Formula & Symmetry & Case & Theory & Remark & Result \\
\hline
crystalline TaWN$_{2}$ deposited on amorphous HfSiO$_{4}$, with 2 O/nm² at the interface & - & - & ML-r2SCAN & a learned potential made the glass & unrelaxed work of adhesion 1.02 J/m² \\
CaLuAgTe3 & R3m & - & ML-r2SCAN+rVV10, quasi-harmonic to first order & - & α$_{V}$/3 at 300 K (r2SCAN) 13.2 ×10⁻⁶ K⁻¹ \\
ZrRhPdPt (1 1 1) & Pmmm, #47 & - & ML-r2SCAN & - & surface energy per unit area 2.17 J/m² \\
I4mm Pb2ZrTiO6(100) [perovskite (110)] on Fd-3m ZnGa2O4(110) & - & - & ML-r2SCAN+rVV10 & this method failed a lab check & W$_{sep}$ 2.65 J/m² \\
NaNi6Sb4 & P-6m2 & (11-21) surface & ML-r2SCAN & - & surface energy per unit area 0.80 J/m² \\
KTaN$_{2}$ & I$\bar{4}$2d, #122 & - & ML-HSE06 & - & predicted VBM–CBM gap 3.44 eV \\
GeCd$_{3}$Se$_{4}$ & P$\bar{4}$3m, #215 & - & ML-r2SCAN & - & ion-clamped dielectric constant (r²SCAN) 8.0 \\
Cs2NaWCl6 & Fm-3m & - & ML-HSE06 & - & predicted VBM–CBM gap 3.22 eV \\
a-SiN$_{0.449}$ (ρ = 3.021 g/cm³) & - & - & ML-r2SCAN+rVV10 & a learned potential made the glass & Young's modulus of elasticity 204 GPa \\
BaSrY4O8 & Pmc21 & - & ML-HSE06 & - & ion-clamped dielectric constant 3.73 \\
Ca6Mg2Be9Cd3Te20 & P-1 & (01-1) surface & ML-r2SCAN & - & surface energy per unit area 0.33 J/m² \\
GeSO$_{4}$ & Pnma, #62 & - & ML-r2SCAN and r2SCAN+rVV10 & - & ε$_{s}$ 12.6 \\
W(Be) alloy at 450 K & - & - & ML-r2SCAN & - & grain boundary segregation free energy -1.85 eV \\
amorphous La64Al29Ni7 oxide & - & - & ML-r2SCAN+rVV10 & a learned potential made the glass & Young's modulus of elasticity 86 GPa \\
a-La-Sr-Si-O (cation ratio La:Sr:Si = 65:19:16) & - & - & ML-r2SCAN & a learned potential made the glass & formation energy per atom (ΔE$_{f}$) -3.40 eV/atom \\
In$_{4}$SnSe$_{3}$ & I4/mmm, #139 & neutral vacant selenium site, Se-rich growth conditions & ML-r2SCAN & - & formation enthalpy 1.76 eV \\
AuInHfO$_{5}$ & P42$_{1}$2, #90 & - & ML-r2SCAN+rVV10 & - & formation energy -2.01 eV/atom \\
crystalline TiZrC$_{2}$ deposited on amorphous ZrO$_{2}$ & - & - & ML-r2SCAN & a learned potential made the glass & unrelaxed work of adhesion 1.96 J/m² \\
tetragonal Ba$_{2}$SnO$_{4}$(001)/cubic GaN(110) & - & - & ML-r2SCAN+rVV10 & this method failed a lab check & W$_{sep}$ 1.11 J/m² \\
β-Al$_{1.5}$Ga$_{0.5}$O$_{3}$/β-AlIn$_{0.25}$Ga$_{0.75}$O$_{3}$ interface grown on β-Al$_{0.75}$Ga$_{1.25}$O$_{3}$($\bar{2}$01) & - & - & an ML model of a dielectric-dependent hybrid with spin–orbit coupling & this method failed a lab check & ΔE$_{v}$ (β-Al$_{1.5}$Ga$_{0.5}$O$_{3}$ relative to β-AlIn$_{0.25}$Ga$_{0.75}$O$_{3}$) -0.40 eV \\
Nb$_{2}$CoGe & P2$_{1}$/m, #11 & Co and Ge on each other's sites, charge: 0 & ML-r2SCAN & - & site-exchange energy for two neighboring atoms 0.80 eV \\
Rb$_{8}$La$_{3}$Sc$_{3}$TeSe$_{15}$ & P2$_{1}$/c, #14 & at a temperature of 300 K & ML-r2SCAN+rVV10 & - & κ$_{L}$ (isotopically pure) 0.62 W m⁻¹ K⁻¹ \\
graphite/ML SnSe & - & - & ML-r2SCAN+rVV10 & - & rigid work of separation 0.35 J/m² \\
Pt(001) on top of rhombohedral perovskite-type LaAlO$_{3}$(10$\bar{1}$4) & - & - & ML-r2SCAN+rVV10 with HSE06 band edges & - & n-type barrier height 2.37 eV \\